According to ML-r²SCAN, CsZrNb7O7 in P2_1/m, no. 11 has a root-mean-square Fermi velocity of 3.48 ×10⁵ m/s.

According to ML-r2SCAN+rVV10, Sb(0001) on ZnO(10−10) (wurtzite structure) has an interface distance d_int of 2.36 angstrom.